Estimates, from a fitted model

Columns: ML-estimated thermal conductivity [W/(m K)]; ML-estimated energy of formation [eV/atom]; ML-estimated Youngs modulus [GPa]; ML-estimated highest zone-center phonon frequency [cm-1]; ML-estimated indentation hardness [GPa]
CuBiTe2 1.0, -0.20, 44.3, 150, 1.1
Sc0.38Yb1.62Si2O7 3.9, -3.50, 192, 1000, 11
SrPr3Al3CO12 1.9, -3.37, 179, 1100, 9
Li2YLu0.99Yb0.01F8 4.3, -4.05, 96, 490, 2.6
BaGd2O4 [P63] 1.7, -3.56, 133, 590, 6.1
Na3SnP7 1.8, -0.35, 45.8, 470, 3.0
NbAg3Se0.42S3.58 0.65, -0.52, 32.0, 430, 1.6
Ca2PTe4HO13 1.2, -1.89, 62, 1300, 3.8
ordered Al0.75Ga0.25Sb 16, -0.25, 76, 330, 4.0
PbBr4 0.55, -0.56, 12.8, 230, 0.42
Mo0.85W0.15O3 [Pnma] 4.5, -1.96, 95, 1000, 5.1
Ca4ErFe3O10 3.8, -2.76, 151, 710, 6.5
Zn0.3InGa2.7 43, -0.03, 53, 190, 2.0
As0.98Sb1.02O3 2.0, -1.42, 41.0, 790, 1.8
AgNb(GeO3)3 1.7, -1.94, 103, 990, 7.4
ZnSiMo2AsP5 5.3, -0.43, 206, 530, 9
Mg2Ge0.26Si0.74 4.0, -0.27, 108, 280, 5.4
EuYO3 4.5, -3.73, 178, 590, 9
BaSi2Se4 1.1, -1.15, 37.8, 480, 2.0
NaY0.98Er0.02F4 4.6, -4.02, 86, 420, 2.1
Zn0.9Mg0.1Se [P63mc] 4.5, -0.93, 70, 300, 1.7
CaMg(TeO3)2 1.7, -2.07, 80, 770, 4.7
Nb3Pt0.99Co0.01S6 3.5, -1.12, 120, 430, 5.4
K0.1125InCu0.6375Ag0.2Te2 [I-42d] 1.3, -0.37, 41.1, 190, 1.6